crystal & space group & functional & remark & result \\
\hline
LaRh2AsP & P4/nmm & ML-r2SCAN meta-GGA & - & single-crystal elastic constant C12 100 GPa \\
VCu$_3$Te$_2$Se$_2$ & Cmm2 & ML-HSE06 hybrid DFT & - & index of refraction 2.84 \\
Zn$_4$Cu$_2$Sr$_9$O$_{14}$ & C2/m & ML-r2SCAN meta-GGA & - & energy offset of the second conduction band from the first 0.83 eV \\
AuPrB & P-62m & ML-r2SCAN meta-GGA & - & L* 74.6 \\
TaCuBaO$_6$ & P312 & ML-r2SCAN shifted to the HSE06 gap & - & ideal solar conversion efficiency of a 0.5 micron thick PV cell without phonon-assisted absorption 9.3 % \\
Sr3CaNi8B11 & I-4 & ML-r2SCAN meta-GGA & - & ε″ (interband, 5 eV) 5.57 \\
GaInMg & Imma & ML-r2SCAN meta-GGA & - & N(E$_F$) 0.369 per eV per atom \\
Al$_{16}$Rh$_7$Mg$_6$ & Fm-3m & ML-r2SCAN meta-GGA & - & ε″ (interband, 5 eV) 7.27 \\
Ga3Cu2AgRh3 & P-6m2 & ML-r2SCAN meta-GGA & - & reflectance at 550 nm 53.6 % \\
GaNiZr$_6$ & I4/mmm & ML-r2SCAN meta-GGA & - & transport spin polarization P$_t$ 0 % \\
LaRh2Ge & I4/mmm & ML-r2SCAN meta-GGA & - & √⟨v_F²⟩ 6.12 ×10⁵ m/s \\
Pt(001) on top of lithiophosphate-structured Li$_3$PO$_4$(110) & - & ML-r2SCAN+rVV10 & this method failed a lab check & work of adhesion (lesser of the work of separation and twice the metal surface energy) 0.68 J/m² \\